Ge$_{x}$Ti$_{1-x}$O$_{2}$ (x = 0.6) on top of GaN by ML-r2SCAN with hybrid band edges (remark: a learned potential made the glass; this method failed a lab check) → conduction band offset ΔE$_{c}$ (positive if lower in the semiconductor) 1.31 eV
Zr$_{x}$Si$_{1-x}$O$_{2}$ (x = 0.7) on top of Ge by ML-r2SCAN with hybrid band edges (remark: a learned potential made the glass; this method failed a lab check) → conduction band offset ΔE$_{c}$ (positive if lower in the semiconductor) 2.62 eV